Q: What does ML-HSE06 hybrid DFT give for an O-site vacancy in PtSe2O5 (space group Pbcn, no. 60) (remark: further charges may be stable)?
A: The (+/0) defect level above the top of the valence band is 0.61 eV.

Task: estimate the ML-r2SCAN meta-GGA result for AgMgScF6 (space group P-31c, no. 163).
Answer: optical permittivity ε_opt 2.26